crystal & space group & case & method & remark & result \\
\hline
crystalline W3SnN4/a-Al2O3 stack & - & - & ML-DFT (r2SCAN) & a learned potential made the glass; this method failed a lab check & effective work function 4.63 eV \\
CoBP2 & P2_1, #4 & - & ML-DFT (r2SCAN) & without LO-TO splitting & highest zone-center phonon 757 cm⁻¹ \\
InGaSe3 (indium gallium selenide) & C2/m, #12 & Sn-on-In substitution & ML-hybrid DFT (HSE06) & further charges may be stable & transition level above valence band (+1/0) 1.20 eV \\
La2Nb2O5S2 & I4/mmm & - & ML-DFT (r2SCAN) & without LO-TO splitting & highest zone-center phonon 784 cm⁻¹ \\
amorphous Hf28.9Al11.3O29.9N29.9 & - & - & ML-r²SCAN+rVV10 & a learned potential made the glass & formation energy -2.57 eV/atom \\
Dy4B4O11F2 & C2, #5 & - & ML-GW (G₀W₀@HSE06) & 4f levels left out & predicted band gap 8.84 eV \\
Ga2AsSb(001) with a Ta3B4 overlayer & - & - & ML-r²SCAN with HSE06 band edges & this method failed a lab check & electron barrier 0.15 eV \\
Hf2TiN4 (hafnium titanium nitride) & P4_122, #91 & (111) slab & ML-DFT (r2SCAN) & - & adsorption energy of H by r2SCAN -1.12 eV \\
amorphous Zn34.7Lu10.9Al6.2O24.1N24.1 & - & - & ML-r²SCAN with HSE06's shift & a learned potential made the glass; this method failed a lab check & predicted Tauc gap 2.42 eV \\
Al3Te3I & Pnma, #62 & - & ML-r²SCAN+rVV10 & - & hole mass 1.42 m_e \\
Mg2Pd3O8 (magnesium palladium oxide) & C2/m, #12 & - & ML-r²SCAN+U & - & formation energy -1.29 eV per atom \\
amorphous Si/Zn/Hf-doped TeO2 (10 cation % Si, 9 cation % Zn and 4 cation % Hf) & - & - & ML-r²SCAN with HSE06's shift & a learned potential made the glass; this method failed a lab check & predicted Tauc gap 3.69 eV \\
ZrGa7SnIr & P-1 & - & ML-DFT (r2SCAN) & - & bulk modulus 93 GPa \\
amorphous Si29.9Ca7.9Al1.6O41.8N18.8 & - & - & ML-r²SCAN with HSE06's shift & a learned potential made the glass; this method failed a lab check & predicted Tauc gap 5.48 eV \\
C14H15FN2O2S & P-1, #2 & - & ML-DFT (r2SCAN) & without LO-TO splitting & highest zone-center phonon 3209 cm⁻¹ \\
AlTiMnNiSb2 & P31m & - & ML-r²SCAN+rVV10 & - & shear modulus 54 GPa \\